amorphous Zr57Al28Si7Mo8 oxynitride with 12% N
functional: ML-r²SCAN+rVV10
remark: a learned potential made the glass
density: 4.8 g/cm³

Ta5Pd2C2N3 in P4/nmm
functional: ML-r²SCAN
shear modulus: 142 GPa